Estimates, from a fitted model

For each compound: ML-estimated bulk modulus [GPa]; ML-estimated atomic volume [Å³ per atom]
DyGd₃O₆: 140, 15.50
Ga₂STe₂: 38, 28.0
Mg₀.₆₆Fe₀.₃₄O: 160, 9.77
Cs₂Ga₂Sb₃: 21, 36.7
Ca₁₂O₂₉Zn₁₇: 110, 12.79
KSe6Pt2: 31, 24.5
CeGeO₄ (cerium(IV) germanate): 170, 12.67
As₆Co₄EuMn₂Rb₃: 41, 22.3
I4₁/a DyV₀.₉₄As₀.₀₆O₄: 150, 12.15
KLa₄NiO₈: 110, 14.80
Pbca F₂Mn₇O₁₆P₄: 100, 11.84
AuO: 80, 14.35
AgMgSr: 33, 28.3
P21/c SiGaH9C3Cl2O: 10, 12.77
Cmmm Ga₆V₅: 140, 14.47
Zn₀.₉₂Be₀.₀₈Te: 53, 27.5
BiCu₂Pd: 110, 15.90
Fe₂S₂.₉₁O₀.₀₉: 57, 16.73
Ba2ScReO6: 170, 13.62
H₅Rb₃Zn: 13, 20.6
K₀.₄₉₈Cs₀.₃₃₂Fe₁.₇₂Se₂: 23, 24.7
Mn₀.₉₅Fe₀.₀₅: 130, 12.32
Cr2P4O: 130, 13.99
Sr₀.₃La₀.₇: 19, 43.3